# Surrogate-model predictions (not simulated directly)

When neutral v_Sr in strontium magnesium disilicate [P-421m] (Sr-rich) is calculated with ML-r2SCAN, the ΔEf is 11.16 eV.

When Rb3FeTe5Pd2 [C2/c] is calculated with ML-r²SCAN+rVV10, the bulk modulus B0 is 21.9 GPa.

When Li3Mg2(P2O7)2 [P1] is calculated with ML-HSE06, the estimated VBM–CBM gap is 1.80 eV.

We ran ML-HSE06 on La4In5Te13 [Pbam] and found that its estimated VBM–CBM gap is 0.00 eV.

When amorphous SiO2/HfO2 with a mixed-oxide dipole layer (50% Cs, 50% V) is calculated with ML-r2SCAN (remark: a learned potential made the glass; this method failed a lab check; the HfO2 is largely crystalline), the Vt shift is -1.273 V.

We ran ML-r2SCAN on Ti2Pt9Sn [P4/mmm] and found that its Drude plasma frequency is 1.91 eV.

We ran ML-DD-r²SCANH with spin-orbit coupling on NaHgGePN4 [I-4] and found that its estimated VBM–CBM gap is 2.89 eV.

We ran ML-r²SCAN with HSE06's shift on a-SiBAlLiOx (Si:B:Al:Li = 65:22:7:6) (remark: a learned potential made the glass; this method failed a lab check) and found that its estimated Tauc bandgap Eg is 7.68 eV.

We ran ML-r2SCAN on CsK7Ni4H12 [C2/c] and found that its E_f is -0.21 eV per atom.

When Lu3Ra [Cmcm] is calculated with ML-r2SCAN, the Drude plasma frequency is 2.07 eV.

When UWO6 [R-3] is calculated with ML-HSE06, the electronic dielectric constant is 5.47.

We ran ML-r²SCAN+rVV10 on Tl2Ag2GeTe4 [Fmm2] (at 300 K) and found that its isotopically pure lattice thermal conductivity is 0.248 W/(m·K).

When Ti2N on AlGaN2(000-1) is calculated with ML-r²SCAN with HSE06 band edges (remark: this method failed a lab check), the ΦBn is 1.65 eV.

When a lead metastannate/lead titanate heterostructure (substrate: BaSnO3(001)) is calculated with an ML model of a dielectric-dependent hybrid with spin–orbit coupling (remark: this method failed a lab check), the ΔEv (PbSnO3 relative to PbTiO3) is -0.50 eV.

We ran ML-RPBE on PdSnTe3 (013) [Pnma] and found that its CO adsorption energy (RPBE) is -0.16 eV.

When Al_Ca in grossular garnet Ca3Al2Si3O12 is calculated with ML-r²SCAN with HSE06 band edges (remark: further charges may be stable), the charge-state transition level (0/+) referenced to the VBM is 6.19 eV.